Estimates from a network trained on simulations for materials that may not exist (not calculations)

When Al_Be in cubic Be₃MgTe₄ (space group P4̄3m) is calculated with ML-HSE (remark: further charges may be stable), the E_CBM - E(+/0) is 0.23 eV.
We ran ML-r2SCAN+rVV10 with HSE06 band edges on In_Cd in hexagonal CdS (space group P6₃mc) (remark: further charges may be stable) and found that its E_CBM - E(+/0) is 0.01 eV.
We ran ML-DD-RSH-CAM on Hᵢ in orthorhombic Hg₂GeO₄ (space group Fddd) (remark: further charges may be stable) and found that its E_CBM - E(+/0) is 0.28 eV.
When Hᵢ in tetragonal PtS is calculated with ML-r2SCAN with HSE06 band edges (remark: further charges may be stable), the E_CBM - E(+/0) is 0.06 eV.
When Teᵢ in chalcopyrite InAgTe₂ is calculated with ML-HSE (remark: further charges may be stable), the E_CBM - E(+/0) is 0.80 eV.
When interstitial P in InAlP2 (space group R3m) is calculated with ML-r2SCAN with HSE06 band edges (remark: further charges may be stable), the E_CBM - E(+/0) is 1.36 eV.
When Hᵢ in rhombohedral AuOF (space group R3̄) is calculated with ML-DD-RSH-CAM (remark: further charges may be stable), the E_CBM - E(+/0) is 1.84 eV.
We ran ML-r2SCAN+rVV10 with HSE06 band edges on As vacancy in MgCdSi2As4 (space group I-4) (remark: further charges may be stable) and found that its E_CBM - E(+/0) is 1.25 eV.
We ran ML-r2SCAN with HSE06 band edges on Sn_Ca in orthorhombic AlCa₃P₃ (space group Pnma) (remark: further charges may be stable) and found that its E_CBM - E(+/0) is 0.49 eV.
When Cs on Sr's site in CsSr(N3)3 (space group C2/c) is calculated with ML-HSE (remark: further charges may be stable), the E_CBM - E(+/0) is 4.58 eV.
We ran ML-r2SCAN with HSE06 band edges on interstitial H in RbCu2VS4 (space group Ama2) (remark: further charges may be stable) and found that its E_CBM - E(+/0) is 1.47 eV.
When N on O's site in Ba5SrO6 (space group C2/m) is calculated with ML-r2SCAN with HSE06 band edges (remark: further charges may be stable), the E_CBM - E(+/0) is 2.39 eV.